Surrogate-model predictions

{"formula": "m-zirconium(IV) oxide", "case": "Ca substituting for Zr next to Ba substituting for Zr (CaZr–BaZr)", "xc": "ML-estimated DFT-HSE06", "remark": "shallow levels aren't counted", "transition level (2-/4-) above Ev [eV]": 2.27}
{"formula": "beta-trisilicon tetranitride", "case": "Li substituting for Si next to B substituting for Si (LiSi–BSi)", "xc": "surrogate DFT-HSE06", "remark": "shallow levels aren't counted", "triple acceptor level (2-/3-) above Ev [eV]": 2.47}
{"formula": "hafnium(IV) oxide", "sg": "Pca2_1, orthorhombic", "case": "Sn substituting for Hf next to C substituting for O (SnHf–CO)", "xc": "ML-predicted DFT-HSE06", "remark": "shallow levels aren't counted", "transition level (4+/2+) above Ev [eV]": 2.78}
{"formula": "indium gallium zinc oxide", "sg": "P2/m, monoclinic", "case": "interstitial K next to Ta substituting for Zn (K_i–Ta_Zn), ordered alloy", "xc": "ML-estimated DFT-HSE06", "remark": "shallow levels aren't counted", "transition level (4+/3+) above Ev [eV]": 2.09}